Task: estimate the ML-hybrid DFT (HSE06) result for interstitial phosphorus in Ba3PSb [P6_3/mmc] (remark: further charges may be stable).
Answer: (+/0) charge transition level above the VBM 0.42 eV

Task: estimate the ML-DFT (r2SCAN) result for CsLu2Se3 [P63/mmc].
Answer: predicted energy band gap 0.00 eV